Values estimated by a neural network (not simulated directly):

Cu$_{3}$CaF$_{8}$ (space group P1, triclinic) by ML-r²SCAN → electron band mass 21.3 m_e
Ba$_{3}$Hf$_{3}$WN$_{8}$ (space group R$\bar{3}$m, rhombohedral) by ML-r²SCAN → electron band mass 0.36 m_e
YRhO$_{3}$ (space group Imma, orthorhombic) by ML-r²SCAN → electron band mass 1.67 m_e
K2Y2HfSe6 (space group C2/m) by ML-r2SCAN+rVV10 → electron band mass 0.68 m_e
Ni3BiF7 (space group Cm) by ML-r²SCAN → electron band mass 2.58 m_e
Li$_{2}$Sr$_{2}$ZrS$_{5}$ (space group C2/m, monoclinic) by ML-r²SCAN → electron band mass 0.55 m_e
BaCuCl$_{2}$F$_{2}$ (space group C2, monoclinic) by ML-r²SCAN → electron band mass 16.6 m_e
Fr$_{2}$NaSnOF$_{5}$ (space group R3m, rhombohedral) by ML-r²SCAN → electron band mass 0.48 m_e
Na$_{3}$Ga$_{3}$Te$_{2}$O$_{12}$ garnet by ML-r²SCAN → electron band mass 0.36 m_e
Ga$_{3}$RhSe$_{3}$S$_{3}$ (space group P2$_{1}$2$_{1}$2$_{1}$, orthorhombic) by ML-r²SCAN → electron band mass 1.07 m_e
CsB$_{7}$O$_{10}$(OH)$_{2}$ (space group C2/c, monoclinic) by ML-r²SCAN → electron band mass 0.60 m_e
Sr$_{2}$LaAlGe$_{2}$O$_{9}$ (space group P3m1, trigonal) by ML-r²SCAN → electron band mass 0.36 m_e
C$_{12}$H$_{20}$BPSi (space group P2$_{1}$, monoclinic) by ML-r2SCAN+rVV10 → electron band mass 4.2 m_e
Li$_{3}$AlTl$_{2}$Se$_{2}$S$_{4}$ (space group P$\bar{1}$, triclinic) by ML-r2SCAN+rVV10 → electron band mass 0.41 m_e
CuEuF5 (space group P-1) by ML-r2SCAN+U → electron band mass 17.8 m_e
CuSe$_{3}$O$_{9}$ (space group Cc, monoclinic) by ML-r²SCAN → electron band mass 16.4 m_e
Na2Zn3F8 (space group C2/m) by ML-r2SCAN+rVV10 → electron band mass 0.54 m_e
Al2HfS5 (space group I41/amd) by ML-r2SCAN+rVV10 → electron band mass 0.51 m_e
KAsF$_{6}$ (potassium hexafluoroarsenate(V)) (space group R$\bar{3}$, rhombohedral) by ML-r²SCAN → electron band mass 0.88 m_e
Na6Th2Ga3MoF24 (space group P-1) by ML-r2SCAN+U → electron band mass 2.17 m_e
LiNa2NpSe4 (space group P1) by ML-r2SCAN+rVV10 → electron band mass 5.6 m_e
Na$_{3}$Ac$_{2}$(AlO$_{3}$)$_{3}$ (space group Amm2, orthorhombic) by ML-r²SCAN → electron band mass 0.47 m_e
Ag$_{3}$PaSe$_{4}$ (space group P2/c, monoclinic) by ML-r²SCAN → electron band mass 9.7 m_e
CuBI (space group R$\bar{3}$m, rhombohedral) by ML-r2SCAN+rVV10 → electron band mass 0.48 m_e
SrCN$_{2}$ (strontium carbodiimide) (space group Pnma, orthorhombic) by ML-r²SCAN → electron band mass 0.64 m_e
Ba$_{6}$Sc$_{2}$Ti$_{3}$Al$_{4}$Sn$_{6}$O$_{33}$ (space group P3m1, trigonal) by ML-r²SCAN → electron band mass 2.23 m_e
Mg$_{2}$CoI$_{6}$ (space group P$\bar{3}$1m, trigonal) by ML-r2SCAN+U+rVV10 → electron band mass 15.1 m_e
Au$_{4}$CdBaSi$_{2}$Se$_{8}$ (space group P$\bar{4}$2m, tetragonal) by ML-r2SCAN, without spin-orbit coupling, over all directions → electron band mass 0.264 m_e
InSb$_{2}$S$_{4}$I (space group P$\bar{1}$, triclinic) by ML-r2SCAN+rVV10 → electron band mass 0.47 m_e
Pa$_{3}$SI$_{4}$Cl$_{3}$ (space group P3m1, trigonal) by ML-r2SCAN+rVV10 → electron band mass 4.6 m_e
Gd$_{2}$BrCl$_{5}$ (space group Pm, monoclinic) by ML-r2SCAN+rVV10 → electron band mass 40 m_e
Pu$_{2}$Hf$_{2}$GeP$_{2}$O$_{14}$ (space group P$\bar{1}$, triclinic) by ML-r2SCAN+U → electron band mass 30 m_e